Surrogate-model predictions

Compound; Space group; Case; Functional; Result
monoclinic Ga2O3; -; Sn at a Ga site beside Mo on the Ga site; surrogate HSE06; neutral-state association energy -0.03 eV
MgO; Fm-3m; Ga occupying one Mg site directly beside In occupying one Mg site; surrogate HSE06; binding energy for all-neutral constituents 1.2 eV
theta-Al2O3; C2/m; substitutional B on the Al sublattice next to a F atom at an interstitial site; ML-estimated HSE06; complex binding energy, B_Al(0) + F_i(0) → B_Al–F_i(0) 0.69 eV
zircon-type HfSiO4; -; Al on the Si sublattice paired with Cu at a site normally held by Hf at nearest-neighbour distance; ML-HSE06; neutral binding energy 1.02 eV
InGaZnO4; P2/m; Ag on Ga's site next to As on In's site, an ordered alloy; ML-HSE06; binding energy (positive if they attract) (Ag_Ga(-2) + As_In(+2) → Ag_Ga–As_In(0)) 1.48 eV
bulk 2H-WS2; -; first-neighbour pair formed by a single Ta atom replacing W and the Fe_i defect; ML-predicted HSE06; energy gain upon Ta_W(-1) + Fe_i(+1) → Ta_W–Fe_i(0) 0.62 eV
zinc-blende ZnTe; -; complex of a B atom occupying a Zn site and Ga replacing a Zn atom; ML-HSE06; equilibrium binding energy at mid-gap -0.11 eV
romarchite (SnO); -; nearest-neighbour configuration of Re substituting for Sn and Ag occupying one Sn site; ML-HSE06; neutral-state association energy 0.97 eV
wurtzite ZnO; P63mc; one As atom in place of a host O atom and one Nb atom in place of a host Zn atom on neighbouring sites; ML-predicted HSE06; binding energy in the neutral charge state 2.09 eV
HfZrO4; Pc; Li_i defect directly beside the Y-on-Hf substitution, an ordered alloy; estimated HSE06; binding energy of the 0 complex 0.22 eV
zinc-blende GaAs; -; nearest-neighbor pair of a gallium atom occupying an arsenic site and iron in place of one gallium atom; ML-HSE06; binding energy (Fermi level at the valence band's top) 0.97 eV
diamond; -; 1NN complex of interstitial H with an extra F atom between lattice sites; ML-estimated HSE06; binding energy (positive if they attract) (between neutral defects) 4.17 eV